Estimates for ideal, clean interfaces

Q: What does ML-r2SCAN+rVV10 give for tetragonal copper aluminum diselenide (101) covered by tantalum nitride (11-20) [P-62m] (remark: this method failed a lab check: work of separation)?
A: The interfacial work of separation is 0.9 J/m2.

Task: estimate the ML-r2SCAN+rVV10 result for Pm-3m HfRu(100) on P4/mmm FeNi(001).
Answer: interfacial work of separation 4.17 J/m2

Q: What does ML-r2SCAN+rVV10 give for orthorhombic silver thiophosphate (010) covered by hexagonal molybdenum monocarbide (11-20) (remark: this method failed a lab check: work of separation)?
A: The interfacial work of separation is 1.93 J/m2.

Q: What does ML-r2SCAN+rVV10 give for hexagonal tungsten diselenide (0001) covered by monoclinic niobium diarsenide (001) (remark: this method failed a lab check: work of separation)?
A: The interfacial work of separation is 0.82 J/m2.

Task: estimate the ML-r2SCAN+rVV10 result for rhombohedral KPrS2 (0001) covered by orthorhombic copper zinc silicon sulfide (010).
Answer: interfacial work of separation 0.27 J/m2

Task: estimate the ML-r2SCAN+rVV10 result for orthorhombic germanium monosulfide (100) covered by rhombohedral Ti8C5 (01-12) (remark: this method failed a lab check: work of separation).
Answer: interfacial work of separation 1.82 J/m2

Task: estimate the ML-r2SCAN+rVV10 result for Pm-3n V3Ge(111) on P-6m2 WC(11-20).
Answer: interfacial work of separation 5.09 J/m2

Task: estimate the ML-r2SCAN+rVV10 result for Im-3m Nb(110) on Im-3m Cr(100).
Answer: interfacial work of separation 3.31 J/m2

Q: What does ML-r2SCAN+rVV10 give for cubic hafnium carbide (100) covered by tetragonal molybdenum dioxide (001)?
A: The interfacial work of separation is 1.71 J/m2.

Task: estimate the ML-r2SCAN+rVV10 result for P63/mmc V2AlC(0001) on Pnma IrGe(001).
Answer: interfacial work of separation 4.31 J/m2

Q: What does ML-r2SCAN+rVV10 give for cubic sodium oxide (111) covered by tetragonal tantalum phosphide (001) (remark: this method failed a lab check: work of separation)?
A: The interfacial work of separation is 1.7 J/m2.

Q: What does ML-r2SCAN+rVV10 give for hexagonal zirconium monotelluride (10-10) covered by cubic nickel disilicide (110)?
A: The interfacial work of separation is 0.51 J/m2.